Rough figures, taken from calculations and perturbed at random

crystal  space group  case  method  result
2H-WS2  -  sulfur-site oxygen complexed with the sulfur vacancy (OS–VS)  approximate HSE06  pair binding energy for EF at the CBM (> 0 is attractive) -0.06 eV
GaN  -  nitrogen-site phosphorus complexed with a gallium self-interstitial (P_N–Ga_i)  approximate HSE06  pair binding energy for EF at the CBM (> 0 is attractive) 0.26 eV
MgO  -  magnesium-site titanium complexed with the oxygen vacancy (TiMg–VO)  approximate HSE06  pair binding energy for (Ti_Mg–V_O)[-] from Ti_Mg[0] + V_O[0] + e⁻ (> 0 is attractive) 0.65 eV
α-quartz SiO2  P3221  oxygen-site sulfur complexed with the silicon vacancy (SO–VSi)  approximate HSE06  pair binding energy for (S_O–V_Si)[0] from S_O[0] + V_Si[0] (> 0 is attractive) 7 eV